Output of a DFT surrogate for known or invented materials:

ML-r2SCAN+rVV10 with HSE06 band edges gives ScSe(100) [Fm-3m] on top of SiC(110) [F-43m], lattice match 2 (remark: this method failed a lab check) an electron barrier of 0.8 eV.

ML-r²SCAN predicts that orthorhombic Ag6CuSn in Pmm2, No. 25 has a formation energy of 0.0 eV per atom.

ML-r2SCAN with HSE06 band edges predicts that the LaSi/diamond(111) interface (remark: this method failed a lab check) has an electron barrier of 3.9 eV.

ML-r2SCAN and r2SCAN+rVV10 predicts that monoclinic TePb3SeO8 in Cm, No. 8 has an electronic permittivity of 4.9.

ML-HSE06 + SOC gives the Hg0.5Zn0.5S0.3125Se0.6875/Hg0.5625Zn0.4375Se0.6875Te0.3125 interface, coherently strained to (110)-oriented GaAs (remark: this method failed a lab check) a hole barrier from the first layer into the second of -0.7 eV.

an ML model of the study of a defect (r2SCAN, against HSE06's band edges) gives interstitial H (H_i) in monoclinic Cs2Te5 in C2/m, No. 12 (remark: further charges may be stable) a defect's formation energy in mid-gap, under the growth that favours it of 1.5 eV.

ML-r2SCAN with HSE06 band edges predicts that N on O's site in BAsO4 in P3121 (in the growth that favours it most) (remark: further charges may be stable) has a formation energy with Fermi level in mid gap of 4.3 eV.

ML-r²SCAN gives tetragonal YZnSb in P4/nmm, No. 129 a predicted band gap of 0.0 eV.

ML-r²SCAN gives orthorhombic Mn4Ag3Sn9Ir2 in Pmmn, No. 59 a bulk modulus of 81 GPa.

ML-r²SCAN gives cubic La3PtZn3Sn2 in F-43m, No. 216 a predicted band gap of 0.0 eV.

ML-r²SCAN predicts that a-Y0.37Si0.32La0.31O1.66 (remark: a learned potential made the glass) has a predicted gap with tail states of 4.4 eV.

ML-r2SCAN+rVV10 gives triclinic C14H23NONi in P-1, No. 2 a predicted band gap of 2.2 eV.

ML-r²SCAN predicts that amorphous SiO2/HfO2 with an oxide layer of 50% Cs and 50% Y, at 3.6×10¹⁴ cations/cm² (remark: a learned potential made the glass; this method failed a lab check; the HfO2 is largely crystalline) has a threshold shift of -1.21 V.

ML-r²SCAN predicts that monoclinic TiTaNiCoAs2(1 0 -1) in P21/m, No. 11 has a work function of 4.2 eV.

ML-HSE06 predicts that Ga on Zn's site in HgZn3S4 in Pmn21 (remark: further charges may be stable) has a transition level above valence band (+1/0) of 2.4 eV.

ML-PBEsol predicts that Be4O3 in I41/amd has a shear modulus of 123 GPa.

ML-r2SCAN+rVV10 predicts that monolayer GaTe on Cd(10-10) has a unrelaxed work of separation of 0.3 J/m².

ML-r2SCAN+rVV10 predicts that the TiC(100)/single-layer PtSe2 contact has a unrelaxed work of separation of 0.6 J/m².

ML-r2SCAN+rVV10 with HSE06 band edges predicts that interstitial H (H_i) in hexagonal AlS in P-6m2, No. 187 (at the chemical potential limit most favorable to the defect) (remark: further charges may be stable) has a formation energy with Fermi level in mid gap of 1.6 eV.

ML-HSE06, on the structure from r2SCAN+rVV10 gives monoclinic SiTeSe in P2, No. 3 an electronic permittivity in HSE06 of 6.4.

ML-r2SCAN+rVV10 predicts that the (01-11) surface of Be13SnTe14 in P3m1 has a surface energy of 0.5 J/m².

ML-HSE06 predicts that trigonal C12H15N5O3 in P3m1, No. 156 has a predicted band gap of 4.3 eV.

ML-r²SCAN predicts that monoclinic Hf4V2Ga3C3 in C2/c, No. 15 has a plasma frequency of 2.6 eV.

ML-HSE06 + SOC predicts that the Hg0.4375Zn0.5625Te/Hg0.375Cd0.625S0.25Te0.75 interface, coherently strained to (001)-oriented ZnTe (remark: this method failed a lab check) has a hole barrier from the first layer into the second of 0.2 eV.

ML-r²SCAN predicts that monoclinic FeCo47Si23B in Pm, No. 6 has a predicted band gap of 0.0 eV.

ML-r2SCAN+rVV10 gives ZrSi(010) [Cmcm] on top of SrTiO3(110) [Pm-3m] (remark: this method failed a lab check) a work of separation of 1.4 J/m².

ML-HSE06+D3 predicts that the neutral S vacancy (V_S) in monoclinic ordered AgAlSe1.5S0.5 in C2, No. 5 (S-rich growth conditions) has a formation energy of 3.0 eV.

an ML model of a learned potential predicts that amorphous Si59Ta34Sc7 oxynitride with 25% N has a density of 4.4 g/cm³.

ML-HSE06 + SOC predicts that the In0.375Al0.625P0.9375Sb0.0625/Al0.9375Ga0.0625As0.5625P0.4375 interface, coherently strained to (110)-oriented AlP (remark: this method failed a lab check) has a hole barrier from the first layer into the second of 0.3 eV.

ML-r²SCAN gives orthorhombic BaIrTe3 in Pnma, No. 62 a bulk modulus of 48 GPa.

ML-r2SCAN with HSE06's shift predicts that amorphous Sr4As30Ta66 (remark: a learned potential made the glass; this method failed a lab check) has a predicted Tauc gap of 2.7 eV.

ML-r2SCAN+rVV10 with HSE06 band edges predicts that the Co(10-10)/single-layer WSSe (S side down) contact (remark: this method failed a lab check) has an electron barrier of 0.6 eV.